Surrogate-model predictions

2H-MoS2 (space group P63/mmc), W on Mo's site next to interstitial N | ML-HSE06 hybrid DFT | association energy (positive means attraction) for neutral defects: 0.11 eV
hexagonal BN, nitrogen-on-boron antisite defect complexed with substitutional tungsten on the boron site (N_B–W_B) | ML-predicted HSE06 hybrid DFT | association energy (positive means attraction) for (N_B–W_B)^2+ from N_B^+ + W_B^+: 0.59 eV
2H-WSe2 (space group P63/mmc), Cd on W's site next to N on Se's site | surrogate HSE06 hybrid DFT | association energy (positive means attraction) for neutral defects: 0.37 eV
Si, substitutional arsenic impurity complexed with an interstitial cobalt atom (As_Si–Co_i) | ML-estimated HSE06 hybrid DFT | association energy (positive means attraction) for neutral defects: 0.22 eV
tetragonal SrTiO3 (space group I4/mcm), B on Ti's site next to Li on Ti's site | surrogate HSE06 hybrid DFT | association energy (positive means attraction) for (B_Ti–Li_Ti)^2- from B_Ti^- + Li_Ti^-: 0.48 eV
cubic BAs (space group F-43m), vacancy of As next to interstitial F | ML-predicted HSE06 hybrid DFT | association energy (positive means attraction) for Fermi energy at mid-gap: 2.84 eV
wurtzite ZnO (space group P63mc), C on O's site next to In on Zn's site | ML-HSE06 hybrid DFT | association energy (positive means attraction) for (C_O–In_Zn)^0 from C_O^- + In_Zn^+: 0.97 eV
wurtzite GaN (space group P63mc), interstitial Be next to interstitial N | ML-predicted HSE06 hybrid DFT | association energy (positive means attraction) for neutral defects: 3.25 eV
monoclinic ZrO2 (space group P21/c), Ba on Zr's site next to Sn on Zr's site | estimated HSE06 hybrid DFT | association energy (positive means attraction) for (Ba_Zr–Sn_Zr)^4- from Ba_Zr^2- + Sn_Zr^2-: -0.43 eV
monoclinic ordered Hf0.5Zr0.5O2 (space group Pc), substitutional tantalum on the hafnium site complexed with an interstitial carbon atom (Ta_Hf–C_i), long-range-ordered alloy | surrogate HSE06 hybrid DFT | association energy (positive means attraction) for (Ta_Hf–C_i)^5+ from Ta_Hf^+ + C_i^4+: -0.14 eV
CuAu-I ordered InGaAs2 (space group P-4m2), B on Ga's site next to Si on In's site, an ordered alloy | ML-predicted HSE06 hybrid DFT | association energy (positive means attraction) for Fermi energy at mid-gap: -0.13 eV
AlN, substitutional beryllium on the aluminum site complexed with substitutional silicon on the nitrogen site (Be_Al–Si_N) | estimated HSE06 hybrid DFT | association energy (positive means attraction) for (Be_Al–Si_N)^2+ from Be_Al^0 + Si_N^2+: 3.22 eV
β-Ga2O3, substitutional carbon on the oxygen site complexed with substitutional niobium on the gallium site (C_O–Nb_Ga) | ML-HSE06 hybrid DFT | association energy (positive means attraction) for Fermi energy at mid-gap: -0.53 eV
fluorite CaF2, substitutional beryllium on the calcium site complexed with substitutional scandium on the calcium site (Be_Ca–Sc_Ca) | ML-predicted HSE06 hybrid DFT | association energy (positive means attraction) for (Be_Ca–Sc_Ca)^+ from Be_Ca^0 + Sc_Ca^+: 0.32 eV
polar orthorhombic HfO2 (space group Pca2_1), substitutional sodium on the hafnium site complexed with an interstitial hydrogen atom (Na_Hf–H_i) | ML-estimated HSE06 hybrid DFT | association energy (positive means attraction) for (Na_Hf–H_i)^2- from Na_Hf^3- + H_i^+: 1.16 eV
CdTe, substitutional sodium on the cadmium site complexed with substitutional tungsten on the cadmium site (Na_Cd–W_Cd) | ML-HSE06 hybrid DFT | association energy (positive means attraction) for (Na_Cd–W_Cd)^0 from Na_Cd^- + W_Cd^+: 0.35 eV
α-quartz GeO2 (space group P3121), Na on Ge's site next to Ti on Ge's site | surrogate HSE06 hybrid DFT | association energy (positive means attraction) for (Na_Ge–Ti_Ge)^0 from Na_Ge^0 + Ti_Ge^0: 0.92 eV
tungstenite (S2W) (space group P6_3/mmc), substitutional fluorine on the sulfur site complexed with substitutional silicon on the sulfur site (F_S–Si_S) | ML-predicted HSE06 hybrid DFT | association energy (positive means attraction) for Fermi energy at the valence band edge: 0.31 eV
diamond (C), substitutional boron impurity complexed with an interstitial potassium atom (B_C–K_i) | estimated HSE06 hybrid DFT | association energy (positive means attraction) for (B_C–K_i)^0 from B_C^- + K_i^+: 1.24 eV
4H-CSi (space group P6_3mc), substitutional aluminum on the silicon site complexed with substitutional chlorine on the carbon site (Al_Si–Cl_C) | surrogate HSE06 hybrid DFT | association energy (positive means attraction) for (Al_Si–Cl_C)^0 from Al_Si^- + Cl_C^+: 1.33 eV
orthorhombic N2OSi2 (space group Cmc2_1), oxygen-on-nitrogen antisite defect complexed with an interstitial manganese atom (O_N–Mn_i) | surrogate HSE06 hybrid DFT | association energy (positive means attraction) for (O_N–Mn_i)^2+ from O_N^+ + Mn_i^+: -0.52 eV
zinc-blende GaSb (space group F-43m), N on Sb's site next to N on Sb's site | surrogate HSE06 hybrid DFT | association energy (positive means attraction) for (N_Sb–N_Sb)^0 from N_Sb^0 + N_Sb^0: -0.18 eV
Ge, substitutional magnesium impurity complexed with a substitutional manganese impurity (Mg_Ge–Mn_Ge) | ML-estimated HSE06 hybrid DFT | association energy (positive means attraction) for Fermi energy at the valence band edge: 0.95 eV
hexagonal La2O3 (space group P-3m1), substitutional carbon on the oxygen site complexed with substitutional magnesium on the lanthanum site (C_O–Mg_La) | ML-estimated HSE06 hybrid DFT | association energy (positive means attraction) for neutral defects: 3.2 eV
zircon-type O4SiZr, substitutional aluminum on the silicon site complexed with substitutional lutetium on the silicon site (Al_Si–Lu_Si) | ML-predicted HSE06 hybrid DFT | association energy (positive means attraction) for (Al_Si–Lu_Si)^- from Al_Si^- + Lu_Si^0: 0.2 eV
rutile O2Sn (space group P4_2/mnm), substitutional manganese on the tin site complexed with substitutional niobium on the tin site (Mn_Sn–Nb_Sn) | ML-predicted HSE06 hybrid DFT | association energy (positive means attraction) for (Mn_Sn–Nb_Sn)^0 from Mn_Sn^- + Nb_Sn^+: 0.83 eV
InGaZnO4 (space group P2/m), Nb on Ga's site next to Zn on Ga's site, an ordered alloy | ML-estimated HSE06 hybrid DFT | association energy (positive means attraction) for neutral defects: 3.27 eV
alpha-quartz O2Si (space group P3_221), substitutional gallium on the silicon site complexed with substitutional scandium on the silicon site (Ga_Si–Sc_Si) | ML-predicted HSE06 hybrid DFT | association energy (positive means attraction) for (Ga_Si–Sc_Si)^+ from Ga_Si^0 + Sc_Si^+: 1.03 eV
anatase O2Ti, substitutional nitrogen on the oxygen site complexed with an interstitial potassium atom (N_O–K_i) | surrogate HSE06 hybrid DFT | association energy (positive means attraction) for Fermi energy at mid-gap: -0.37 eV
zinc-blende AlAs (space group F-43m), In on Al's site next to S on As's site | ML-HSE06 hybrid DFT | association energy (positive means attraction) for Fermi energy at the conduction band edge: 0.19 eV
InP, substitutional chlorine on the phosphorus site complexed with substitutional silicon on the indium site (Cl_P–Si_In) | ML-HSE06 hybrid DFT | association energy (positive means attraction) for (Cl_P–Si_In)^3+ from Cl_P^2+ + Si_In^+: -0.76 eV
zinc-blende Si0.5Ge0.5, substitutional arsenic on the silicon site complexed with a silicon-on-germanium antisite defect (As_Si–Si_Ge), long-range-ordered alloy | estimated HSE06 hybrid DFT | association energy (positive means attraction) for Fermi energy at mid-gap: 0.16 eV